Properties predicted by machine learning for real and hypothetical materials.

formula	functional	interface dipole potential [eV]
ZrO2(100) (Pca21)/LiCl(100) (Fm-3m) junction	ML-r2SCAN+rVV10	0.66